Estimates, from a fitted model

Room-temperature ML-estimated optical refractive index of Mn₀.₃₈Pb₀.₃₁Ba₀.₁₅₅Sr₀.₁₅₅F₂: 1.54
Room-temperature ML-estimated bulk modulus of Ti₁.₀₈Nb₀.₉Cr₃.₂₂Cu₀.₈: 170 GPa
Room-temperature ML-estimated formation enthalpy of P-31c Ge2Te3: -0.20 eV/atom
Room-temperature ML-estimated band gap E_g of GaSe₀.₉₉S₀.₀₁Cl: 3.78 electronvolts
Room-temperature ML-estimated high-frequency dielectric constant of PbZr₀.₄Si₀.₆O₃: 3.92
Room-temperature ML-estimated band gap E_g of ErNdTe₃: 0.85 electronvolts
Room-temperature ML-estimated bulk modulus of NaPtO2: 110 GPa
Room-temperature ML-estimated work function of K4Ge9: 2.19 eV
Room-temperature ML-estimated band gap E_g of Cs₂SnBr₁.₇₆Cl₄.₂₄: 4.15 electronvolts
Room-temperature ML-estimated band gap E_g of Ca0.6Sr0.4PdF6: 3.18 electronvolts
Room-temperature ML-estimated Debye temperature of orthorhombic RhMnMg₃ (Cmmm, orthorhombic): 466 K
Room-temperature ML-estimated band gap E_g of Cu₄Mn₃CeO₁₂: 0.88 electronvolts
Room-temperature ML-estimated hardness of AgDySrO₃: 5.1 GPa
Room-temperature ML-estimated bulk modulus of Mo₃Sb₆.₂₅Te₀.₇₅: 120 GPa
Room-temperature ML-estimated thermal expansion coefficient α of NiBa₂Sb₂As₃P₃: 22.0 10⁻⁶/K
Room-temperature ML-estimated static dielectric constant of monoclinic FeCsSeF₂O₃ (P2₁/c, monoclinic): 9.1